Estimated by a model fitted to DFT

- wurtzite ZnO [P63mc], interstitial H next to interstitial Li: estimated HSE06 hybrid DFT binding energy of the complex for EF at the CBM (energy released on pairing) -0.32 eV
- wurtzite beryllium monoxide, defect pair of substitutional calcium on the beryllium site and interstitial carbon: estimated HSE06 hybrid DFT (remark: shallow levels aren't counted) (0/1+) CTL above the VBM 4.1 eV
- low quartz (silicon(IV) oxide), defect pair of a vacancy on the silicon sublattice and interstitial potassium: ML-HSE06 hybrid DFT binding energy of the complex for V_Si^{1-} + K_i^{1+} -> (V_Si-K_i)^{0} (energy released on pairing) 3.41 eV
- hexagonal boron nitride, defect pair of a vacancy on the boron sublattice and interstitial lithium: ML-HSE06 hybrid DFT binding energy of the complex for V_B^{2-} + Li_i^{1+} -> (V_B-Li_i)^{1-} (energy released on pairing) 5.18 eV
- 4H-carborundum, defect pair of substitutional gallium on the carbon site and interstitial hydrogen: ML-HSE06 hybrid DFT (remark: shallow levels aren't counted) (0/1+) CTL below the CBM 2.59 eV
- molybdenum, barium–vacancy pair moving on the molybdenum sublattice: ML-estimated r2SCAN meta-GGA migration barrier 1.97 eV
- MgO [Fm-3m], Al on Mg's site next to Ti on Mg's site: estimated HSE06 hybrid DFT binding energy of the complex for Al_Mg^{1+} + Ti_Mg^{0} + e⁻ -> (Al_Mg-Ti_Mg)^{0} (energy released on pairing) 0.14 eV
- zircon-type ZrSiO4, defect pair of substitutional beryllium on the silicon site and substitutional yttrium on the zirconium site: ML-predicted HSE06 hybrid DFT (remark: shallow levels aren't counted) (3-/2-) CTL above the VBM 2.14 eV
- monoclinic hafnium(IV) oxide [P2_1/c, monoclinic], defect pair of a vacancy on the hafnium sublattice and interstitial nitrogen: ML-HSE06 hybrid DFT (remark: shallow levels aren't counted) (5-/3-) CTL above the VBM 4.25 eV
- cadmium(II) telluride, migration of the carbon interstitial, 4+ charge state: surrogate HSE06 hybrid DFT migration barrier 1.32 eV
- carbon [Fd-3m, cubic], defect pair of a substitutional beryllium dopant and a substitutional lutetium dopant: ML-predicted HSE06 hybrid DFT binding energy of the complex for EF at the VBM (energy released on pairing) 6.1 eV
- gallium mononitride, defect pair of substitutional aluminum on the gallium site and gallium on the nitrogen site: estimated HSE06 hybrid DFT binding energy of the complex for Al_Ga^{0} + Ga_N^{1-} -> (Al_Ga-Ga_N)^{1-} (energy released on pairing) -0.09 eV
- rhombohedral lanthanum aluminium oxide [R-3c, rhombohedral], migration of the hydrogen interstitial, 1- charge state: ML-estimated HSE06 hybrid DFT migration barrier 0.92 eV
- 2H-WSe2 [P63/mmc], Sr on W's site next to Ti on W's site: ML-estimated HSE06 hybrid DFT binding energy of the complex for Sr_W^{1-} + Ti_W^{1-} -> (Sr_W-Ti_W)^{2-} (energy released on pairing) 0.47 eV
- romarchite (tin(II) oxide), defect pair of substitutional fluorine on the oxygen site and substitutional phosphorus on the oxygen site: ML-predicted HSE06 hybrid DFT binding energy of the complex for neutral pair from neutral constituents (energy released on pairing) 0.97 eV
- C-type yttrium sesquioxide, defect pair of substitutional titanium on the yttrium site and interstitial hydrogen: ML-predicted HSE06 hybrid DFT binding energy of the complex for Ti_Y^{1+} + H_i^{1-} -> (Ti_Y-H_i)^{0} (energy released on pairing) 0.76 eV
- cubic scandium sesquioxide, defect pair of substitutional carbon on the scandium site and substitutional nitrogen on the oxygen site: ML-estimated HSE06 hybrid DFT (remark: shallow levels aren't counted) (2+/3+) CTL below the CBM 3.81 eV
- zinc-blende ZnS [F-43m, cubic], zirconium–vacancy pair moving on the zinc sublattice, neutral charge state: ML-predicted r2SCAN meta-GGA migration barrier 1.56 eV
- zinc-blende InP [F-43m], Li on In's site next to interstitial Cu: ML-estimated HSE06 hybrid DFT binding energy of the complex for Li_In^{1-} + Cu_i^{1+} -> (Li_In-Cu_i)^{0} (energy released on pairing) 0.79 eV
- disilicon dinitride oxide [Cmc2_1, orthorhombic], defect pair of substitutional sulfur on the oxygen site and substitutional zinc on the silicon site: ML-estimated HSE06 hybrid DFT (remark: shallow levels aren't counted) (2-/1-) CTL above the VBM 3.19 eV
- aluminium nitride, defect pair of interstitial beryllium and interstitial potassium: ML-estimated HSE06 hybrid DFT binding energy of the complex for EF at the VBM (energy released on pairing) -0.84 eV
- monoclinic gallium sesquioxide, defect pair of substitutional beryllium on the gallium site and substitutional phosphorus on the gallium site: ML-estimated HSE06 hybrid DFT binding energy of the complex for EF at the CBM (energy released on pairing) 0.22 eV
- elemental silicon, hafnium–vacancy pair moving on the silicon sublattice, 1+ charge state: surrogate r2SCAN meta-GGA migration barrier 2.27 eV
- hexagonal lanthanum sesquioxide [P-3m1, trigonal], defect pair of substitutional antimony on the lanthanum site and substitutional strontium on the lanthanum site: surrogate HSE06 hybrid DFT binding energy of the complex for Sb_La^{0} + Sr_La^{1-} -> (Sb_La-Sr_La)^{1-} (energy released on pairing) 0.16 eV